Machine-learning estimates, not calculations

Crystal	Method	Remark	Separation work [J/m²]
ZrTe2(0001)/YRh2(111) interface	surrogate r²SCAN+rVV10	-	1.7
Cu2O(110)/Sc4C3(110) interface	surrogate r²SCAN+rVV10	-	3.1
Sn(100)/Ti5Si4(101) interface	surrogate r²SCAN+rVV10	-	2.2
CuAl2(101)/HgIn(01-12) interface	surrogate r²SCAN+rVV10	-	1.5
AuSn4(001)/HfSi(001) interface	surrogate r²SCAN+rVV10	-	1.8
P21/c Sr2B2O5(100) on P21/c NdPO4(010)	surrogate r²SCAN+rVV10	-	0.8
FeRh(100)/SiSe2(110) interface	surrogate r²SCAN+rVV10	this method failed a lab check: work of separation	1.8
Yb(111)/SrHg(110) interface	surrogate r²SCAN+rVV10	-	1.4
P63/mmc Ti(0001) on Fm-3m LaS(100)	surrogate r²SCAN+rVV10	-	2
Li(110)/monoclinic HfO2(111) interface	surrogate r²SCAN+rVV10	this method failed a lab check: work of separation	1.2
CaF2(110)/Ca4As2O(001) interface	surrogate r²SCAN+rVV10	-	0.6
Fm-3m Co2FeAl(110) on Pm-3n V3Sb(110)	surrogate r²SCAN+rVV10	-	5
Re(10-10)/GaPO4(10-12) interface	surrogate r²SCAN+rVV10	this method failed a lab check: work of separation	1.9
P6/mmm NbAu2(10-11) on P42/mnm MgSb2O6(100)	surrogate r²SCAN+rVV10	this method failed a lab check: work of separation	2.6
Cr2AlC(0001)/AlF3(10-14) interface	surrogate r²SCAN+rVV10	this method failed a lab check: work of separation	1
RbLuSe2(10-11)/Pr2O2Se(01-11) interface	surrogate r²SCAN+rVV10	-	0.7
I4/m Nb5Te4(100) on Pm-3m SrTl(100)	surrogate r²SCAN+rVV10	-	0.9
LiTl(110)/Mo5Ge3(101) interface	surrogate r²SCAN+rVV10	-	1.8
CuAl2(211)/LiTl(100) interface	surrogate r²SCAN+rVV10	-	1.5
P63/mmc Zn(0001) on I4/mmm Ca4As2O(101)	surrogate r²SCAN+rVV10	this method failed a lab check: work of separation	1.1
ZrSiS(001)/TiC(100) interface	surrogate r²SCAN+rVV10	-	0.5
HfN(100)/Cu3Au(110) interface	surrogate r²SCAN+rVV10	-	2.4
Pm-3n V3Sn(110) on Fm-3m LaH2(111)	surrogate r²SCAN+rVV10	-	2.4
PdAs2(100)/TiN(100) interface	surrogate r²SCAN+rVV10	-	1.6